However they are worded, all statements below give machine-learned estimates of the named method's results, not calculations or measurements. Some random noise has been added.

Note on V-terminated cubic perovskite-type SrVO3(001) covered first with 4.1 atoms/nm² of hydrogen and then with silver(001) (remark: this method has passed no lab check, and failed one on pairs that react): work of adhesion (energy per area to part the interface into relaxed surfaces, leaving the impurity where the energy is lower) with ML-r2SCAN+rVV10 is 1.03 J m-2.
If ML-r2SCAN is used for C40-type tantalum disilicide (10-11) coated with gold(111), with boron at 1/2 monolayer coverage at the boundary (remark: not checked against measurements), the resulting relaxed adhesion energy (work per area to split the interface, minimized over which surface keeps the impurity) is about 1.7 J m-2.
Modelling a film of palladium(001) on lithiophosphate-type lithium phosphate (010) with 11.4 oxygen atoms per square nanometre at the interface (remark: this method failed a lab check: a work of adhesion's change between two substrates) with ML-r2SCAN+rVV10, one finds that the relaxed separation work is 0.34 J m-2.
The work of separation (relaxed, with the impurity staying on whichever surface gives the lower energy) obtained with ML-r2SCAN+rVV10 for a layer of gold(111) on a substrate of rock salt-type vanadium carbide (001) with 9.3e14 atoms/cm² of sulfur sandwiched between them (remark: this method has passed no lab check, and failed one on pairs that react) is about 0.67 J m-2.
Applied to the interface between rhodium(111) and silica(101) (α-cristobalite type) containing chlorine at a coverage of 0.58 ML (remark: not checked against measurements), ML-r2SCAN gives the relaxed interfacial work of separation as 0.0 J m-2.
Note on the nickel monoaluminide (110)/rutile-type magnesium fluoride (110) stack with 12.6 atoms/nm² of fluorine between the layers (remark: not checked against measurements): work of separation after relaxation with ML-r2SCAN is 0.1 J m-2.
For the interface between platinum(001) and rock salt-type magnesium oxide (110) containing boron at a dose of 9.4e14 cm^-2 (remark: this method failed a lab check: a work of adhesion's change between two substrates), the relaxed work of separation (impurity left on the energetically preferred surface) expected from ML-r2SCAN+rVV10 is about 2.8 J m-2.
Method: ML-r2SCAN; property: work of separation (relaxed separated slabs minus the joined interface, per unit area, with the impurity on its preferred side); structure: an overlayer of calcium(111) on N-terminated ε-Fe2N-type ditantalum nitride (11-21) with 4.9e14 atoms/cm² of oxygen at the buried interface (remark: not checked against measurements); value: about 1.4 J m-2.
Entry for gold(111)/pseudobrookite-type tantalum(V) nitride (011) with 7.1 chlorine atoms per square nanometre between film and substrate (remark: this method failed its lab check): ML-r2SCAN+rVV10 film-substrate work of separation (including relaxation, with the impurity remaining on the surface where it is more stable) = 0.9 J m-2.
If you need the relaxed work of separation (impurity left on the energetically preferred surface) for AgMg(110)/fluorite-type cobalt disilicide (111) with phosphorus at a coverage of 0.50 ML between film and substrate (remark: not checked against measurements), ML-r2SCAN gives 1.4 J m-2.
Our ML-r2SCAN+rVV10 estimate of the impurity-modified work of separation for the nickel monoaluminide (110)/Al-terminated 211 MAX-type Ti2AlC(0001) interface after the addition of an amount of oxygen equivalent to 1/4 ML (remark: this method has passed no lab check, and failed one on pairs that react) is about 2.36 J m-2.
Based on ML-r2SCAN+rVV10, the film-substrate work of separation (including relaxation, with the impurity remaining on the surface where it is more stable) for caesium chloride-type ruthenium monosilicide (110) coated with iron(110), with 2.8e14 fluorine atoms per square centimetre at the boundary (remark: this method has passed no lab check, and failed one on pairs that react) is estimated at 2.99 J m-2.
The entry for the bismuth(0001)/wurtzite-type aluminum nitride (10-10) stack with a sheet density of 8.3e14 oxygen atoms per cm² between the layers (remark: this method failed its lab check) records the ML-r2SCAN+rVV10 interfacial work of separation as 1.4 J m-2.
Entry for anti-CdI2-type tantalum hemicarbide (01-12) coated with ruthenium(0001), with carbon impurities at 6.6e14 cm⁻² at the boundary (remark: not checked against measurements): ML-r2SCAN work of separation after relaxation = 3.6 J m-2.
Property: work of separation (relaxed separated slabs minus the joined interface, per unit area, with the impurity on its preferred side); system: platinum(001) on delafossite-type PtCoO2(11-20) with silicon at an areal density of 11.6 nm^-2 trapped beneath the film (remark: not checked against measurements); ML-r2SCAN value: 2.2 J m-2.
The ML-r2SCAN functional places the relaxed work of separation (cost per unit area of detaching the film, with the impurity on the more favourable face) for an overlayer of antimony(0001) on fluorite-type calcium fluoride (111) with carbon at 13.1 atoms per nm² at the buried interface (remark: not checked against measurements) at 0.19 J m-2.
The table lists the ML-r2SCAN+rVV10 impurity-modified work of separation for the tin(100)/FeB-type titanium monosilicide (210) stack with a sheet density of 4.1e14 boron atoms per cm² between the layers (remark: this method has passed no lab check, and failed one on pairs that react) as 1.7 J m-2.
